| compound | method | remark | n-SBH [eV] |
|---|---|---|---|
| NbPtSi–AlGaN2 (10-10) interface | ML-r2SCAN with HSE06 band edges | this method failed a lab check | 1.8 |